crystal & space group & method & static dielectric constant \\
\hline
orthorhombic N$_2$O$_{15}$Sr$_2$Ta$_4$Te$_2$ & Pmc2$_1$, No. 26 & ML-r2SCANh & 36.2 \\